Estimates for ideal, clean interfaces

{"formula": "tetragonal WB (001)/hexagonal ZrB₂ (10-11) junction", "xc": "ML-predicted r²SCAN+rVV10", "work per unit area to separate the interface into two free surfaces [J m-2]": 4.2}
{"formula": "body-centered cubic Mo (111)/NiAs-type RhTe (10-10) junction", "xc": "ML-predicted r²SCAN+rVV10", "work per unit area to separate the interface into two free surfaces [J m-2]": 2.79}
{"formula": "orthorhombic Pd₇Se₄ (110)/hexagonal LaCu₂ (10-11) junction", "xc": "ML-predicted r²SCAN+rVV10", "work per unit area to separate the interface into two free surfaces [J m-2]": 2.62}
{"formula": "orthorhombic perovskite SrNbO₃ (100)/orthorhombic LaScO₃ (100) junction", "xc": "ML-predicted r²SCAN+rVV10", "remark": "this method failed a lab check: work of separation", "work per unit area to separate the interface into two free surfaces [J m-2]": 2.91}
{"formula": "Im-3m Cr(110) on Fm-3m ScAs(100)", "xc": "ML-predicted r²SCAN+rVV10", "work per unit area to separate the interface into two free surfaces [J m-2]": 2.47}
{"formula": "CsCl-type PrMg (110)/monoclinic LaTaO₄ (100) junction", "xc": "ML-predicted r²SCAN+rVV10", "remark": "this method failed a lab check: work of separation", "work per unit area to separate the interface into two free surfaces [J m-2]": 1.29}
{"formula": "Im-3m W(100) on Pnnm CaBr2(100)", "xc": "ML-predicted r²SCAN+rVV10", "remark": "this method failed a lab check: work of separation", "work per unit area to separate the interface into two free surfaces [J m-2]": 0.83}
{"formula": "Ca (001) coating on Co-terminated CoSi (111)", "xc": "ML-predicted r²SCAN+rVV10", "remark": "this method has passed no lab check, and failed one on pairs that react", "reversible work per unit area to separate the interface into two free surfaces [J m-2]": 2.39}
{"formula": "orthorhombic V₂B₃ (010)/orthorhombic FeSe₂ (101) junction", "xc": "ML-predicted r²SCAN+rVV10", "remark": "this method failed a lab check: work of separation", "work per unit area to separate the interface into two free surfaces [J m-2]": 2.75}
{"formula": "NaCl-type KH (100)/rhombohedral LaCuO₂ (01-12) junction", "xc": "ML-predicted r²SCAN+rVV10", "work per unit area to separate the interface into two free surfaces [J m-2]": 0.6}
{"formula": "Mg (0001) coating on BiOCl (001)", "xc": "ML-predicted r²SCAN+rVV10", "remark": "this method failed a lab check: a work of adhesion's change between two substrates", "reversible work per unit area to separate the interface into two free surfaces [J m-2]": 0.33}
{"formula": "NaCl-type KI (110)/orthorhombic Ag₂BaSnSe₄ (001) junction", "xc": "ML-predicted r²SCAN+rVV10", "work per unit area to separate the interface into two free surfaces [J m-2]": 0.36}
{"formula": "TiN (001) coating on YB₆ (111)", "xc": "ML-predicted r²SCAN+rVV10", "remark": "this method has passed no lab check, and failed one on pairs that react", "reversible work per unit area to separate the interface into two free surfaces [J m-2]": 1.28}
{"formula": "hexagonal Hf₅Si₃ (10-10)/layered perovskite Ca₃Ti₂O₇ (100) junction", "xc": "ML-predicted r²SCAN+rVV10", "remark": "this method failed a lab check: work of separation", "work per unit area to separate the interface into two free surfaces [J m-2]": 2.08}
{"formula": "orthorhombic Ir₂Si (010)/tetragonal YSi₂ (001) junction", "xc": "ML-predicted r²SCAN+rVV10", "work per unit area to separate the interface into two free surfaces [J m-2]": 3.76}
{"formula": "α-V₃S (110)/B2 PrHg (110) junction", "xc": "ML-predicted r²SCAN+rVV10", "work per unit area to separate the interface into two free surfaces [J m-2]": 2.09}